Surrogate-model predictions

ML-estimated HSE06 hybrid DFT predicts that the B-F pair (B(Hf)–F(O)) in ferroelectric orthorhombic HfO2 (remark: shallow levels aren't counted) has a (2-/3-) CTL above the VBM of 5.62 eV.